Estimates for ideal, clean interfaces

{"compound": "I4/m Nb5Se4(100)/P2_1/c Ba3As14(010) stack", "method": "estimated r2SCAN+rVV10", "remark": "this method failed a lab check: work of separation", "ideal work of separation [J/m²]": 0.89}
{"compound": "P6_3/mmc Ta2GaC(0001)/I4/mcm Hf2Ge(211) stack", "method": "estimated r2SCAN+rVV10", "ideal work of separation [J/m²]": 4.49}
{"compound": "P213 CoSi(100) on Pm-3m Pd3Sn(110)", "method": "estimated r2SCAN+rVV10", "ideal work of separation [J/m²]": 3.15}
{"compound": "Pnma Co2Si(100)/Pnma GeS(001) stack", "method": "estimated r2SCAN+rVV10", "remark": "this method failed a lab check: work of separation", "ideal work of separation [J/m²]": 2.42}
{"compound": "Pnnm CaCl2(100)/Pm-3m BaZrO3(100) stack", "method": "estimated r2SCAN+rVV10", "ideal work of separation [J/m²]": 0.92}
{"compound": "Pm-3m TmAu(100) on Pm-3m TbMg(100)", "method": "estimated r2SCAN+rVV10", "ideal work of separation [J/m²]": 2.83}
{"compound": "P6/mmm YCo5(11-21)/P6_3/mmc Zr(10-11) stack", "method": "estimated r2SCAN+rVV10", "ideal work of separation [J/m²]": 4.22}
{"compound": "Fm-3m TbAs(100)/P4/mbm Mo3B2(201) stack", "method": "estimated r2SCAN+rVV10", "ideal work of separation [J/m²]": 2.29}
{"compound": "AgMg(110)/Zr-terminated orthorhombic perovskite-type CaZrO3(010) interface", "method": "estimated r2SCAN+rVV10", "remark": "this method failed a lab check: a work of adhesion's change between two substrates", "ideal work of separation [J/m²]": 1.1}
{"compound": "I4/mmm La2BiO2(101)/P6/mmm LaGa2(10-12) stack", "method": "estimated r2SCAN+rVV10", "ideal work of separation [J/m²]": 1.62}
{"compound": "Fm-3m Ir(111)/I-42d CuInSe2(101) stack", "method": "estimated r2SCAN+rVV10", "remark": "this method failed a lab check: work of separation", "ideal work of separation [J/m²]": 1.85}
{"compound": "P-3m1 Co2AlSi2(11-20)/Im-3m W(110) stack", "method": "estimated r2SCAN+rVV10", "ideal work of separation [J/m²]": 4.77}
{"compound": "I4/mmm NbGa3(112) on Fd-3m LuRh2(110)", "method": "estimated r2SCAN+rVV10", "ideal work of separation [J/m²]": 3.43}
{"compound": "I4/mcm TiSb2(101)/Cmc2_1 Bi2GeO5(100) stack", "method": "estimated r2SCAN+rVV10", "remark": "this method failed a lab check: work of separation", "ideal work of separation [J/m²]": 1.52}
{"compound": "Ni(001) on TiAl-ended Ti3AlN(111) (antiperovskite structure)", "method": "estimated r2SCAN+rVV10", "remark": "this method has passed no lab check, and failed one on pairs that react", "ideal work of separation [J/m²]": 5.14}
{"compound": "Fd-3m LuIr2(100) on Fm-3m Cs2TeCl6(100)", "method": "estimated r2SCAN+rVV10", "remark": "this method failed a lab check: work of separation", "ideal work of separation [J/m²]": 0.55}
{"compound": "P6/mmm LaCu2(10-10)/Fd-3m LaRh2(110) stack", "method": "estimated r2SCAN+rVV10", "ideal work of separation [J/m²]": 3.17}
{"compound": "P63/mmc Dy(0001) on P-3m1 CaMg2N2(0001)", "method": "estimated r2SCAN+rVV10", "remark": "this method failed a lab check: work of separation", "ideal work of separation [J/m²]": 1.71}
{"compound": "Os(0001)/β-YF3-type YF3(111) interface", "method": "estimated r2SCAN+rVV10", "remark": "this method failed a lab check: a work of adhesion's change between two substrates", "ideal work of separation [J/m²]": 0.72}
{"compound": "Fm-3m La(100)/Pm-3m TiRe(111) stack", "method": "estimated r2SCAN+rVV10", "ideal work of separation [J/m²]": 3.8}
{"compound": "P6_3/mmc Ti2InN(0001)/Pnma GeSe(001) stack", "method": "estimated r2SCAN+rVV10", "remark": "this method failed a lab check: work of separation", "ideal work of separation [J/m²]": 2.88}
{"compound": "I4/mcm CoSn2(101)/P6_322 Ni3N(10-11) stack", "method": "estimated r2SCAN+rVV10", "ideal work of separation [J/m²]": 3.45}
{"compound": "P6_3/mmc InSe(0001)/I-42d CdSnP2(110) stack", "method": "estimated r2SCAN+rVV10", "ideal work of separation [J/m²]": 0.21}
{"compound": "P-3m1 TiSe2(0001) on Pm-3m Ti3AlC(100)", "method": "estimated r2SCAN+rVV10", "ideal work of separation [J/m²]": 1.59}